Approximate values from a learned model for possibly hypothetical materials (not first-principles results)

Q: What does ML-r2SCAN give for Ba4Mn3Ag4As8Ir in #99?
A: The ΔEf is -0.7 eV/atom.

Task: estimate the ML-evGW0 result for YMgO2F in #160.
Answer: predicted band gap Eg 7.3 eV

Task: estimate the ML-r2SCAN result for HfMoCTe in #187.
Answer: unscreened plasma frequency 3.0 eV

Task: estimate the ML-r2SCAN+rVV10 with HSE06 band edges result for rhombohedral Bi2Se3(0001) on tetragonal ScVO4(100).
Answer: VBO (film − the substrate) 2.8 eV

Q: What does ML-RPBE give for a (01-12) slab of LaNb3Cu7Ge2As3 in #166?
A: The C adsorption energy (RPBE) is 2.4 eV.

Q: What does ML-r2SCAN+rVV10 give for Sn2GeS4 in #142?
A: The predicted band gap Eg is 1.3 eV.

Q: What does ML-r2SCAN+rVV10 give for Fm-3m Ag(111) on P3221 SiO2(10-11), fit 2 (remark: this method failed a lab check)?
A: The W_sep is 1.6 J/m².

Task: estimate the ML-r2SCAN with HSE06 band edges result for V_F in lanthanum fluorosulfide (LaSF) in #194 (in the growth that favours it most) (remark: further charges may be stable).
Answer: defect formation energy with EF halfway between the VBM and CBM -1.0 eV

Task: estimate the ML-r2SCAN result for a largely disordered BaCu electrode on amorphous Al2O3 (remark: a learned potential made the glass).
Answer: rigid work of separation 2.5 J/m²

Q: What does ML-r2SCAN give for ZrNi4Ru in #12?
A: The ΔEf is -0.2 eV/atom.

Task: estimate the ML-HSE06 result for BaBe2(PO4)2 in #148.
Answer: electronic part of the relative permittivity (εel) 2.7

Q: What does ML-r2SCAN+rVV10 with HSE06 band edges give for the M′-fergusonite-structured YTaO4(010)/In(101) interface?
A: The Schottky barrier Φn is 1.0 eV.

Q: What does ML-r2SCAN+rVV10 with HSE06 band edges give for the orthorhombic perovskite-structured LaScO3(001)/Rh(111) interface?
A: The Schottky barrier Φn is 2.8 eV.

Q: What does ML-r2SCAN+rVV10 give for a-Hf0.34Ti0.33Lu0.33O1.835 (remark: a learned potential made the glass)?
A: The Young modulus is 129 GPa.

Q: What does ML-r2SCAN give for a (210) slab of Pd3Ir in #223?
A: The r2SCAN Ead(H2O) is -0.6 eV.

Task: estimate the ML-r2SCAN+rVV10 with HSE06 band edges result for orthorhombic NaMgF3(001) on tetragonal CuAlSe2(110).
Answer: VBO (film − the substrate) -5.8 eV

Q: What does ML-r2SCAN give for FeAg15Al7[BO3(OH)](BO4)7 in P1?
A: The shear elastic modulus is 43 GPa.

Q: What does ML-r2SCAN with HSE06 band edges give for WIr3 on InAs(110) (remark: this method failed a lab check)?
A: The Schottky barrier Φn is -0.5 eV.

Task: estimate the ML-r2SCAN result for barium sulfate (BaSO4) in #132.
Answer: effective mass of holes 4 m_e

Task: estimate the ML-r2SCAN result for Dy4ScGa3O12 in #206.
Answer: shear elastic modulus 78 GPa

Task: estimate the ML-r2SCAN0 result for Ca2LaTaO6 in C2/m.
Answer: ΔEf -3.4 eV/atom

Task: estimate the ML-r2SCAN result for NiAg6Au17 in #122.
Answer: unscreened plasma frequency 5.9 eV

Task: estimate the ML-HSE06 result for Co on Li's site in LiMgIn3P4 in I222 (remark: further charges may be stable).
Answer: (−1/0) thermodynamic transition level above the valence band edge 1.9 eV

Task: estimate the ML-r2SCAN result for amorphous Zn53Sn27In20 oxide (remark: a learned potential made the glass).
Answer: static dielectric constant 15